Properties predicted by machine learning for known or invented materials (not calculations):

| Formula | Space group | System | Theory | Remark | Transition level above valence band (0/-1) [eV] |
|---|---|---|---|---|---|
| SrAgAsO4 | Cmcm, No. 63 | point defect Si(As) | ML-r2SCAN with HSE06 band edges | further charges may be stable | 1.24 |
| Zn3WN4 | Pmn2_1, No. 31 | point defect Li(Zn) | ML-HSE06 | further charges may be stable | 0.18 |
| Mg2CaTe3 | Cmc2_1, No. 36 | point defect Pb(Ca) | ML-r2SCAN+rVV10 with HSE06 band edges | further charges may be stable | 2.95 |
| YMgAlGeO6 | Ibca, No. 73 | point defect Mg(Al) | ML-HSE06 | further charges may be stable | 0.83 |
| LaLuO3 | Pnma | Mg on Lu's site | ML-HSE06 | further charges may be stable | 0.49 |
| Cu3As4O3Br3 | Pnma, No. 62 | point defect V(O) | ML-HSE06 | further charges may be stable | 1.87 |
| Na4Ba3Ge2N6 | C2/m, No. 12 | point defect V(N) | ML-DD-RSH-CAM | further charges may be stable | 2.79 |
| BeO (beryllium oxide) | P6_3mc, No. 186 | point defect Cu(Be) | ML-HSE06 | further charges may be stable | 3.91 |